To the reader: each result here is what a machine-learned model estimates the named functional would give, not a calculation or measurement. Some random noise has been added.

With the ML-estimated r2SCAN functional, the best-site segregation energy for a single Li interstitial at the buried interface of ScAs-covered Ge(111) (remark: an idealized interface) works out to about 0.0 eV.
The ML-estimated r2SCAN result for the segregation energy of an interstitial Ni atom at the interface of W on SiGe(001) (remark: an idealized interface) is -2.39 eV.
For the pair dissociation energy (energy needed to split the neutral pair into isolated neutral defects) of the nearest-neighbour pair of the In_W substitutional defect and substitutional As on the Se site in WSe2 (P63/mmc), ML-estimated HSE06 yields about 0.3 eV.
For one P atom in place of a host La atom paired with Ta on the Al sublattice at nearest-neighbour distance in LaAlO3, ML-estimated HSE06 gives the complex binding energy (sum of the two neutral formation energies minus that of the neutral pair) as 1.50 eV.
The ML-estimated r2SCAN interface segregation energy (referenced to the dopant inside the semiconductor, negative if the best interface site attracts it) for the ErAu/Si(111) interface with a single Sn atom replacing Si (remark: an idealized interface) is -0.6 eV.
Density functional theory with ML-estimated r2SCAN+rVV10 puts the work of adhesion (energy per area to part the interface into relaxed surfaces, leaving the impurity where the energy is lower) for the Bi(0001)/B-type pentoxide-type Nb2O5(111) interface after the addition of 2.33 ML of S (remark: this method failed a lab check: a work of adhesion's change between two substrates) at 0.37 J/m2.
The ML-estimated HSE06 prediction for the binding energy (drop in energy from two distant neutral defects to one neutral pair) of Mn occupying one Si site as a nearest neighbour of the N monovacancy in orthorhombic Si2N2O is 3.01 eV.
